Estimates, from a fitted model

# ML-estimated elastic constant C11 [GPa]; ML-estimated highest zone-centre phonon frequency [cm^-1]; ML-estimated Debye temperature [K]; ML-estimated hardness [GPa]; ML-estimated bulk modulus B [GPa]
Ge0.16Si0.84, 164, 510, 550, 9.4, 92
Sn2NbEr, 141, 220, 230, 2.84, 94
TiNbS, 249, 400, 420, 7.0, 154
Rb2SeBr6 (Fm-3m), 22.1, 220, 140, 0.80, 16.1
Zr0.03Au0.97, 198, 160, 160, 1.57, 169
BaHF3, 53, 1600, 250, 1.15, 37.2
Cs2NiH2Tl4N4O, 49.2, 1500, 140, 1.79, 25.9
Ge3MgTa2O9, 157, 850, 360, 7.3, 77